Neural-network predictions

compound & space group & method & result \\
\hline
HgCdW2O8 & C2/m & ML-HSE06 & predicted band gap 4.38 eV \\
Tl2Sn3HgSe7S & Fmm2 & ML-r²SCAN+rVV10 & shear modulus 11.4 GPa \\
Ba3Ta2O8 & Cmce & ML-r2SCAN & static dielectric constant 12.6 \\
Pu2TiSe3 (plutonium titanium selenide) & Pm, no. 6 & ML-r²SCAN+rVV10 & predicted band gap 0.00 eV \\